{"formula": "K8HoEr7Br4Cl28", "sg": "P2/c", "case": "(100) surface", "xc": "ML-r²SCAN", "γ_surf [J/m²]": 0.14}
{"formula": "La₂YCuTe₅(010) surface", "sg": "#36", "xc": "ML-r²SCAN", "γ_surf [J/m²]": 0.44}
{"formula": "Ba2SrPd", "sg": "Pnma", "case": "(001) surface", "xc": "ML-LDA", "γ_surf [J/m²]": 0.42}
{"formula": "La₂MnZnN(112) surface", "sg": "#123", "xc": "ML-r²SCAN", "γ_surf [J/m²]": 1.04}
{"formula": "ZrTi₂Nb(001) surface", "sg": "#11", "xc": "ML-r²SCAN", "γ_surf [J/m²]": 1.84}
{"formula": "NaBiO₂(001) surface", "sg": "#11", "xc": "ML-r²SCAN+rVV10", "γ_surf [J/m²]": 0.28}
{"formula": "UCrC2", "sg": "Pnma", "case": "(112) surface", "xc": "ML-r²SCAN", "γ_surf [J/m²]": 2.13}
{"formula": "Li₁₀Ti₁₇Nb₃O₄₄(112) surface", "sg": "#12", "xc": "ML-r²SCAN", "γ_surf [J/m²]": 1.03}